Compound & Symmetry & Functional & Formation energy per atom [eV/atom] \\
\hline
monoclinic calcium aluminum tin nitride (CaAlSnN₃) & Cc, no. 9 & ML-HSE06 & -0.7 \\
orthorhombic intermetallic Tb₈HgIr₈Au₃ & Pmmn, no. 59 & ML-r²SCAN & -0.8 \\
orthorhombic calcium aluminum oxide (CaAl₂O₄) & Pna2₁, no. 33 & ML-r²SCAN & -3.3 \\
tetragonal Sr₃Nb₃Co₂BiO₁₂ & P4̄m2, no. 115 & ML-r²SCANh & -2.6 \\
BaY4Mg2Ag2Rh5 & Cmcm & ML-r²SCAN & -0.6 \\
tetragonal Lu₇NiP₁₄Ir₁₆Rh & I4/mmm, no. 139 & ML-r²SCAN & -1.0 \\
Sm2Co5B2 & Cmcm & ML-r²SCAN & -0.2 \\
trigonal cesium potassium tin nitride (CsKSn₂N₂) & P3m1, no. 156 & ML-r²SCAN+rVV10 & -0.2 \\
monoclinic niobium rhodium telluride (NbRhTe₂) & P2₁/c, no. 14 & ML-r²SCAN+rVV10 & -0.5 \\
Sr3In4Sn2 & C2/m & ML-r²SCAN & -0.6 \\
rhombohedral Si₃Sb₄ & R3̄m, no. 166 & ML-r²SCAN+rVV10 & 0.2 \\
triclinic Ti₁₇MnCu₈PtO₄₆ & P1, no. 1 & ML-r²SCAN & -2.6 \\